film of aluminum(100) on dinickel boride (101) by ML-r2SCAN+rVV10 (remark: this method failed a lab check) => work of separation 4.15 J/m²
MgN2H6I2 (C2/m) by ML-HSE06 => predicted band gap 4.75 eV